Estimated by a model fitted to DFT

Q: What does ML-predicted r2SCAN+rVV10 give for a Co(0001) [P63/mmc]/BaNb2O6(001) [C2221] stack (remark: this method failed a lab check: work of separation)?
A: The work of separation W_sep is 1.55 J m-2.

Q: What does ML-predicted r2SCAN+rVV10 give for a Mn2Au(110) [I4/mmm]/Ag2BaGeS4(110) [I-42m] stack (remark: this method failed a lab check: work of separation)?
A: The work of separation W_sep is 1.29 J m-2.